Estimated by a model fitted to DFT

compound; space group; case; theory; remark; result
α-Al₂O₃; -; F_O-Nᵢ complex; ML-predicted hybrid DFT (HSE06); shallow levels aren't counted; (+3/+2) triple donor level above the valence band 1.09 eV
monoclinic HfO₂; -; As_Hf-Lu_Hf complex; surrogate hybrid DFT (HSE06); shallow levels aren't counted; (+1/0) donor level above the valence band 0.47 eV
wurtzite GaN; P6₃mc; La_Ga-Mn_Ga complex; estimated hybrid DFT (HSE06); shallow levels aren't counted; (0/−1) acceptor level above the valence band 1.84 eV
baddeleyite (ZrO₂); -; F_O-Zrᵢ complex; ML-hybrid DFT (HSE06); -; complex binding energy ((F_O–Zrᵢ)′ formed from F_O× + Zrᵢ′, positive = bound) 0.86 eV
zinc-blende CdTe; -; pair made of cadmium-site iron and a vanadium interstitial defect; ML-predicted hybrid DFT (HSE06); -; complex binding energy ((Fe_Cd–vanadiumᵢ)•• formed from Fe_Cd× + vanadiumᵢ••, positive = bound) 0.26 eV
zinc blende ZnS; -; pair made of Sn incorporated on the Zn sublattice and B incorporated on the Zn sublattice; ML-predicted hybrid DFT (HSE06); -; complex binding energy (E_F at the VBM, positive = bound) -0.48 eV
β-Si₃N₄; -; Ga_Si-Hᵢ complex; ML-predicted hybrid DFT (HSE06); -; complex binding energy (E_F at midgap, positive = bound) 0.97 eV
c-In₂O₃; -; F_O-Inᵢ complex; ML-hybrid DFT (HSE06); -; complex binding energy (E_F at midgap, positive = bound) -1.12 eV
HfSiO₄; I4₁/amd; La_Hf-Fᵢ complex; estimated hybrid DFT (HSE06); -; complex binding energy ((La_Hf–Fᵢ)× formed from La_Hf′ + Fᵢ•, positive = bound) 1.13 eV
HfZrO4; Pc; Fe on Hf's site next to Ga on Hf's site, an ordered alloy; estimated hybrid DFT (HSE06); shallow levels aren't counted; (0/−1) acceptor level above the valence band 1.1 eV
zinc-blende GaAs; F-43m; Al on Ga's site next to Cl on As's site; ML-predicted hybrid DFT (HSE06); -; complex binding energy ((Al_Ga–Cl_As)× formed from Al_Ga× + Cl_As×, positive = bound) 0.36 eV
zinc-blende Si₀.₅Ge₀.₅; -; O_Ge-Pt_Si complex, atomically ordered alloy; estimated hybrid DFT (HSE06); shallow levels aren't counted; (+1/0) donor level above the valence band 0.19 eV
wurtzite ZnO; -; Fᵢ migration, q = +1; ML-DFT (r2SCAN); -; migration barrier 1.38 eV
rhombohedral AlLaO₃; -; Hf_Al-K_Al complex; surrogate hybrid DFT (HSE06); -; complex binding energy ((Hf_Al–K_Al)′ formed from Hf_Al• + K_Al′′, positive = bound) 0.39 eV
zinc-blende BN; -; Brᵢ migration, q = +3; estimated DFT (r2SCAN); -; migration barrier 3.69 eV
CuAu-I ordered InGaAs2; P-4m2; interstitial C next to interstitial H, an ordered alloy; surrogate hybrid DFT (HSE06); -; complex binding energy (neutral pair from neutral constituents, positive = bound) 1.04 eV
2H-AlN; -; Ti_Al-Liᵢ complex; ML-predicted hybrid DFT (HSE06); shallow levels aren't counted; (0/−1) acceptor level above the valence band 5.52 eV
orthorhombic YF₃; -; Auᵢ migration, q = -1; ML-predicted DFT (r2SCAN); -; migration barrier 0.96 eV
rhombohedral TaLiO₃; -; Yᵢ migration, q = +3; surrogate DFT (r2SCAN); -; migration barrier 2.42 eV
ZnGaInO₄; P2/m; As_O-F_O complex, atomically ordered alloy; ML-predicted hybrid DFT (HSE06); shallow levels aren't counted; (+1/0) donor level below the conduction band 1.21 eV
cubic Sc2O3; Ia-3; Hf on Sc's site next to interstitial Cr; ML-hybrid DFT (HSE06); shallow levels aren't counted; (−1/−2) double acceptor level below the conduction band 0.06 eV
anatase TiO2; I41/amd; As on O's site next to Li on Ti's site; estimated hybrid DFT (HSE06); -; complex binding energy ((As_O–Li_Ti)′ formed from As_O•• + Li_Ti′′′, positive = bound) 1.56 eV
4H-SiC; -; Be_Si-Pd_Si complex; ML-hybrid DFT (HSE06); shallow levels aren't counted; (−2/−3) triple acceptor level above the valence band 2.04 eV
rutile GeO₂; P4₂/mnm; P_O-Te_O complex; surrogate hybrid DFT (HSE06); -; complex binding energy (E_F at the VBM, positive = bound) -1.55 eV
zinc-blende ZnSe; F-43m; B on Zn's site next to interstitial Zn; estimated hybrid DFT (HSE06); -; complex binding energy ((B_Zn–Znᵢ)••• formed from B_Zn• + Znᵢ••, positive = bound) -0.38 eV
tetragonal TiSrO₃; -; Be_Sr-Li_Sr complex; ML-hybrid DFT (HSE06); shallow levels aren't counted; (0/−1) acceptor level above the valence band 0.54 eV
cubic BAs; -; Ge_B-W_B complex; surrogate hybrid DFT (HSE06); -; complex binding energy (E_F at the VBM, positive = bound) -1.09 eV
BeO; P63mc; Ta migration by the interstitial mechanism, wurtzite, charge +1; ML-estimated DFT (r2SCAN); -; migration barrier 1.92 eV
zinc-blende ZnTe; -; Wᵢ migration, q = 0; surrogate hybrid DFT (HSE06); -; migration barrier 1.15 eV
zinc-blende GaP; F4̄3m; Cd_Ga-Hf_Ga complex; estimated hybrid DFT (HSE06); -; complex binding energy ((Cd_Ga–Hf_Ga)× formed from Cd_Ga′ + Hf_Ga•, positive = bound) 0.39 eV
monoclinic Ga₂O₃; -; V_Ga-Kᵢ complex; ML-predicted hybrid DFT (HSE06); -; complex binding energy ((V_Ga–Kᵢ)′′ formed from V_Ga′′′ + Kᵢ•, positive = bound) 2.67 eV
zinc-blende AlAs; -; V_Al-mediated Ga_Al diffusion, q = -3; ML-estimated DFT (r2SCAN); -; migration barrier 1.93 eV